amorphous Te₂₃.₁Pb₁₅.₄O₆₁.₅ / ML-r²SCAN+rVV10 (remark: a learned potential made the glass) / ΔEf: -1.2 eV atom⁻¹
amorphous Zn₁₈.₃Ga₁₂.₉Ge₁₀.₄O₅₈.₄ / ML-r²SCAN+rVV10 (remark: a learned potential made the glass) / ΔEf: -1.8 eV atom⁻¹
amorphous Mg26Sb15Se59 / ML-r²SCAN+rVV10 (remark: a learned potential made the glass) / ΔEf: -0.7 eV atom⁻¹
amorphous Si62B30S8 oxide / ML-r²SCAN+rVV10 (remark: a learned potential made the glass) / ΔEf: -2.8 eV atom⁻¹
amorphous Si₁₆.₇Ti₈.₄P₇.₁O₆₇.₈ / ML-r²SCAN+rVV10 (remark: a learned potential made the glass) / ΔEf: -2.9 eV atom⁻¹
amorphous Zn₂₂.₆Ga₁₅.₂Hf₅.₆O₅₆.₆ / ML-r²SCAN+rVV10 (remark: a learned potential made the glass) / ΔEf: -2.1 eV atom⁻¹
amorphous Si₁₂.₅Zn₁₁.₄Sn₉.₁Ga₄.₉O₆₂ / ML-r²SCAN+rVV10 (remark: a learned potential made the glass) / ΔEf: -2.2 eV atom⁻¹
amorphous In₂₃Si₉.₇Zn₄.₃Ga₁.₉O₆₁.₁ / ML-r²SCAN+rVV10 (remark: a learned potential made the glass) / ΔEf: -2.1 eV atom⁻¹
amorphous Al55Cu37La8 oxide / ML-r²SCAN+rVV10 (remark: a learned potential made the glass) / ΔEf: -2.7 eV atom⁻¹
amorphous germanium-tellurium-selenium (18 at.% Ge, 36 at.% Te and 46 at.% Se) / ML-r²SCAN+rVV10 (remark: a learned potential made the glass) / ΔEf: 0.0 eV atom⁻¹
amorphous In37Zn33Ti18Ge12 oxide / ML-r²SCAN+rVV10 (remark: a learned potential made the glass) / ΔEf: -2.0 eV atom⁻¹
amorphous silver-germanium-sulfur (19 at.% Ag, 27 at.% Ge and 54 at.% S) / ML-r²SCAN+rVV10 (remark: a learned potential made the glass) / ΔEf: -0.2 eV atom⁻¹